Machine-learning estimates for known or invented materials.

compound, theory, remark, work of separation per unit area [J m-2]
film of In(110) on Sb2Se3(100), ML-r²SCAN+rVV10, this method failed a lab check, 0.41